# Learned estimates of DFT results

ML-r²SCAN with HSE06 band edges run on Er3LaS6 in P2_1/m, substitutional Mg impurity at the La site (remark: further charges may be stable; 4f levels left out) finished: (−1/0) CTL above the VBM = 0.3 eV
ML-r2SCAN meta-GGA run on Os3Pd on top of Al2O3 (remark: a learned potential made the glass) finished: work of separation with slabs frozen at the interface geometry = 1.3 J/m^2
ML-r2SCAN meta-GGA run on KNaTeCl6 in P312 finished: high-frequency dielectric constant ε∞ (r2SCAN) = 3.0
ML-DFT-LDA run on PdSn2 in Fm-3m, (211) surface finished: γ_surf = 0.9 J/m^2
ML-r²SCAN+rVV10 run on amorphous Mo42Ta28Si19Ca11 oxide (remark: a learned potential made the glass) finished: Young's modulus E = 55 GPa
ML-r²SCAN+rVV10 with HSE06 band edges run on HfN (100)/1L-ZrS3 junction (remark: this method failed a lab check) finished: Schottky barrier height for electrons = 0.1 eV
an ML model of a dielectric-dependent hybrid + SOC run on β-Al1.25Ga0.75O3/β-Al1.5Ga0.5O3 on β-Ga2O3(001) (remark: this method failed a lab check) finished: band offset CBM(β-Al1.5Ga0.5O3) − CBM(β-Al1.25Ga0.75O3) = 0.2 eV
ML-r2SCAN meta-GGA run on RaNa2HfNb2O9 in P-1 finished: electron band mass = 0.8 m₀
ML-r²SCAN with HSE06's shift run on glassy aluminum gallium hafnium oxide (Ga/(Al+Ga+Hf) = 0.32, Hf/(Al+Ga+Hf) = 0.16) (remark: a learned potential made the glass; this method failed a lab check) finished: predicted optical band gap Eg from the Tauc plot = 4.9 eV
ML-r²SCAN+rVV10 run on glassy hafnium zirconium calcium oxide (Zr/(Hf+Zr+Ca) = 0.41, Ca/(Hf+Zr+Ca) = 0.14) (remark: a learned potential made the glass) finished: ρ = 7.0 g/cm3
ML-r²SCAN+rVV10 run on BrCdCl2FH4S in C2/m finished: rigidity modulus = 7 GPa
ML-r²SCAN+rVV10 run on cation-ordered rock-salt Li3NbO4 (110)/monoclinic Ag2SiS3 (10-1) interface (remark: this method failed a lab check) finished: work of separation (WoS) = 0.5 J/m^2
ML-r²SCAN+rVV10 with HSE06 band edges run on tetragonal ZrO2 (001) on monoclinic Ga2O3 (100) finished: band offset VBM(ZrO2) − VBM(Ga2O3) = -0.7 eV
ML-HSEsol run on Fe2HgTe9 in P-1 finished: ΔEf = 0.0 eV/atom
ML-GGA-PBEsol run on (111)-oriented Al2BaGe surface in P4mm finished: work function Φ = 3.4 eV
ML-r²SCAN with hybrid band edges run on Sr0.8Al0.2O0.8N0.2 on a GaN substrate (remark: a learned potential made the glass; this method failed a lab check) finished: conduction band discontinuity (barrier for electrons) = 0.6 eV
ML-r²SCAN, quasi-harmonic to first order run on Fe2N4Sc5 in P-3m1 finished: αV/3 at 300 K (r2SCAN) = 8 ppm/K
ML-r2SCAN meta-GGA run on glassy SiHfON (30.5 at.% Si, 9.6 at.% Hf, 19.2 at.% O and 40.7 at.% N) (remark: a learned potential made the glass) finished: static k value = 11
ML-r2SCAN meta-GGA run on (010)-oriented Cd2LaY surface in Cmcm finished: work function Φ = 3.0 eV
ML-r2SCAN meta-GGA run on glassy silicon yttrium titanium oxide (Y/(Si+Y+Ti) = 0.16, Ti/(Si+Y+Ti) = 0.13) (remark: a learned potential made the glass) finished: static k value = 6.9
ML-r2SCAN meta-GGA run on PPd4Ru in C2/m finished: ΔEf = -0.2 eV/atom
ML-r2SCAN meta-GGA run on Rh2PtB in Cmcm, (041) surface finished: γ_surf = 2.0 J/m^2
ML-r2SCAN meta-GGA run on NaSc(SO4)2 in C2/m finished: isotopically pure average lattice thermal conductivity at 300 K (r2SCAN, BTE) = 1.5 W/(m K)
ML-r²SCAN with hybrid band edges run on Ti0.6Sc0.4O1.8 on a GaP substrate (remark: a learned potential made the glass; this method failed a lab check) finished: conduction band discontinuity (barrier for electrons) = 0.4 eV